Estimated by a model fitted to DFT

hexagonal NbN(10-12)/RuS2(100) was studied in estimated r²SCAN+rVV10 (remark: this method failed a lab check: work of separation), where its work of separation (WoS) equals 3.2 J/m^2.

Within estimated r²SCAN+rVV10, Na2S(110)/BiAlO3(11-20) is found to have a work of separation (WoS) of 1.1 J/m^2.